1. triclinic Sr2Te2S5 (P-1): ML-r2SCAN+rVV10 bulk modulus 29.1 GPa
2. non-crystalline Ge35Si18As17Se30 (at.%): ML-r2SCAN+rVV10 (remark: a learned potential made the glass) formation energy -0.05 eV/atom
3. non-crystalline GeO2–La2O3 (96.4 mol% GeO2, 3.6 mol% La2O3): ML-hybrid DFT (HSE06) (remark: a learned potential made the glass) predicted gap with tail states 4.76 eV
4. orthorhombic Ca3Cu2In3 (010) (Cmcm): ML-DFT (r2SCAN) work function 2.88 eV
5. non-crystalline SiO2–ZnO–B2O3 (68.8 mol% SiO2, 27.1 mol% ZnO, 4.2 mol% B2O3): ML-r2SCAN+rVV10 (remark: a learned potential made the glass) formation energy -2.64 eV/atom
6. YHfN2 (R-3m), (10-14) surface: ML-DFT (PBEsol) work function 1.78 eV
7. Cr2WF8 (C2/m): ML-hybrid DFT (HSE06) predicted band gap 1.09 eV
8. PoSeS (P21/m): ML-hybrid DFT (HSE06) predicted band gap 0.91 eV
9. triclinic BeZn4Si5As10 (P1): ML-r2SCANh static dielectric constant 11.3
10. Ti19Se12 (C2/m): ML-DFT (r2SCAN) (remark: without LO-TO splitting) highest zone-center phonon frequency 352 cm-1
11. Ta3N5(110)/ZnGa2O4(100) heterojunction: ML-r2SCAN+rVV10 with HSE06 band edges valence offset (film less substrate) 2.11 eV
12. Sm contact on ZnO(000-1): ML-DFT (r2SCAN) interface energy -7.10 J/m²
13. orthorhombic In5Mg (101) (Cmmm): ML-DFT (r2SCAN) work function 3.92 eV
14. TaB contact on InGaP2(001): ML-DFT (r2SCAN) interface energy 1.49 J/m²
15. orthorhombic Ni3AlTe4 (Pmn21): ML-r2SCAN+rVV10 predicted band gap 0.00 eV
16. orthorhombic Cu4Co3AlO8 (Pmmm): ML-r2SCAN+U bulk modulus 195 GPa